Estimated by a model fitted to DFT

Compound, Space group, System, Method, Migration barrier [eV]
HfO2, P21/c, "Ti migration by the interstitial mechanism, monoclinic, charge +1", surrogate HSE06, 2.83